BiPd6Mn3 (space group C2/m) was studied in ML-DFT (r2SCAN), where its E_form equals -0.38 eV/atom.
Within ML-r2SCAN+rVV10, PtTa2N2 (space group I4/mmm) is found to have an E_form of -1.01 eV/atom.